Estimated by a model fitted to DFT

| crystal | theory | remark | result |
|---|---|---|---|
| Pm-3m TiRu(110) on R-3m RbNdO2(10-14) | ML-r2SCAN+rVV10 | this method failed a lab check: work of separation | work per unit area to separate the interface into two free surfaces 1.2 J/m^2 |
| TaNi2(001) on CuGaSe2(110) | ML-r2SCAN+rVV10 | this method failed a lab check: work of separation | work per unit area to separate the interface into two free surfaces 2.3 J/m^2 |
| ZrN(100) on Fe(110) | ML-r2SCAN+rVV10 | - | work per unit area to separate the interface into two free surfaces 2.6 J/m^2 |
| La2SiO5(010) on CaO2(001) | ML-r2SCAN+rVV10 | - | work per unit area to separate the interface into two free surfaces 0.7 J/m^2 |
| Os(0001)/tugarinovite-structured MoO2(100) interface | ML-r2SCAN+rVV10 | this method has passed no lab check, and failed one on pairs that react | reversible work per unit area to separate the interface into two free surfaces 2.1 J/m^2 |
| Cu(100) on Bi2TeO6(010) | ML-r2SCAN+rVV10 | this method failed a lab check: work of separation | work per unit area to separate the interface into two free surfaces 1.6 J/m^2 |
| Ta2N(0001) on MgAu(111) | ML-r2SCAN+rVV10 | - | work per unit area to separate the interface into two free surfaces 3.2 J/m^2 |
| TiRu(100) on PtAs2(100) | ML-r2SCAN+rVV10 | this method failed a lab check: work of separation | work per unit area to separate the interface into two free surfaces 3.5 J/m^2 |
| hexagonal NbN(10-10) on RbAgO(110) | ML-r2SCAN+rVV10 | this method failed a lab check: work of separation | work per unit area to separate the interface into two free surfaces 0.5 J/m^2 |
| NbC(100) on TaSi2(0001) | ML-r2SCAN+rVV10 | - | work per unit area to separate the interface into two free surfaces 2.4 J/m^2 |
| LuIr2(100) on YNi2(100) | ML-r2SCAN+rVV10 | - | work per unit area to separate the interface into two free surfaces 5.2 J/m^2 |
| P-3m1 MgO2H2(0001) on R-3 ScCl3(0001) | ML-r2SCAN+rVV10 | - | work per unit area to separate the interface into two free surfaces 0.2 J/m^2 |